Estimates for ideal, clean interfaces

surrogate r2SCAN+rVV10 gives a film of trigonal Ti3O(0001) on trigonal CaMg2N2(0001) (remark: this method failed a lab check: work of separation) an interfacial work of separation of 1.78 J/m2.
surrogate r2SCAN+rVV10 predicts that a film of tetragonal WB(001) on cubic Co(110) has an interfacial work of separation of 4.45 J/m2.
surrogate r2SCAN+rVV10 gives Pm-3m HoRh(110) on Pm-3m SrTiO3(110) (remark: this method failed a lab check: work of separation) an interfacial work of separation of 1.86 J/m2.
surrogate r2SCAN+rVV10 gives a film of rhombohedral NaInSe2(11-20) on orthorhombic BaMgF4(010) an interfacial work of separation of 0.57 J/m2.
surrogate r2SCAN+rVV10 predicts that a film of cubic NdPt2(100) on trigonal Co2AlSi2(01-11) has an interfacial work of separation of 3.23 J/m2.
surrogate r2SCAN+rVV10 gives Pnma Ni2Ge(101) on Cmmm BiTi8O7(010) an interfacial work of separation of 2.38 J/m2.
surrogate r2SCAN+rVV10 predicts that a film of cubic HoRh(100) on cubic K2SnCl6(110) (remark: this method failed a lab check: work of separation) has an interfacial work of separation of 1.97 J/m2.
surrogate r2SCAN+rVV10 predicts that Pm-3m HfIr3(111) on Fd-3m LiZn(111) has an interfacial work of separation of 2.91 J/m2.
surrogate r2SCAN+rVV10 gives C2/c CaGa4O7(20-1) on P-3m1 BaMg2As2(0001) an interfacial work of separation of 2.11 J/m2.
surrogate r2SCAN+rVV10 gives Ru(0001) on Cu2O(111) (cuprite structure) (remark: this method failed a lab check: a work of adhesion's change between two substrates) an interfacial work of separation of 2.41 J/m2.
surrogate r2SCAN+rVV10 predicts that a film of cubic ZrIr3(100) on W(100) (Im-3m) has an interfacial work of separation of 6.16 J/m2.
surrogate r2SCAN+rVV10 predicts that Fm-3m TiC(100) on Pnnm RuAs2(101) (remark: this method failed a lab check: work of separation) has an interfacial work of separation of 2.69 J/m2.